formula	method	remark	Young's modulus [GPa]
Ge17.1Si12.9Mg4.9O65 glass	ML-r2SCAN+rVV10	a learned potential made the glass	61